## stannous oxide (P4/nmm, no. 129), O vacancy migration, ion charge: -2, path: the easiest
ML-HSE06 on a learned potential's paths results
diffusion barrier: 1.1 eV

## Ni11V2O16 (Cm, no. 8), Ni diffusing interstitially, ion charge: 3, path: the easiest
ML-HSE06 on a learned potential's paths results
diffusion barrier: 1.1 eV

## Ba5CaO6 (C2/m, no. 12), O vacancy migration, ion charge: -2, path: the easiest
ML-r²SCAN on a learned potential's paths results
diffusion barrier: 0.8 eV

## Mg3CaS4 (P-43m, no. 215), S diffusing interstitially, path: the easiest
ML-HSE06 on a learned potential's paths results
diffusion barrier: 0.7 eV

## silver gallium oxide (R-3m, no. 166), Ag diffusing interstitially, ion charge: 1, path: the easiest
ML-HSE06 on a learned potential's paths results
diffusion barrier: 0.0 eV

## MgTi2O4 (I41/a, no. 88), Mg vacancy migration, ion charge: 2, path: the easiest
ML-r²SCAN+U on a learned potential's paths results
diffusion barrier: 0.8 eV

## Hf9Ta4Se (P63/mmc, no. 194), Se diffusing interstitially, path: the easiest
ML-r²SCAN on a learned potential's paths results
diffusion barrier: 2.2 eV

## CaZn3Se4 (P-43m, no. 215), Zn vacancy migration, ion charge: 2, path: the easiest
ML-HSE06 on a learned potential's paths results
diffusion barrier: 0.8 eV

## strontium cyanate (R3c, no. 161), Sr diffusing interstitially, ion charge: 2, path: the easiest
ML-HSE06 on a learned potential's paths results
diffusion barrier: 1.2 eV

## Zr6PtPb (F4132), Pb migration by the vacancy mechanism, path: the easiest
ML-r²SCAN on a learned potential's paths results
diffusion barrier: 2.0 eV

## LaSmSc6SiTeO17 (P212121, no. 19), Si vacancy migration, ion charge: 3, path: the easiest
ML-r²SCAN on a learned potential's paths results
diffusion barrier: 2.8 eV

## calcium fluoride phosphate (P63/m, no. 176), Ca diffusing interstitially, ion charge: 2, path: the easiest
ML-HSE06 on a learned potential's paths results
diffusion barrier: 1.2 eV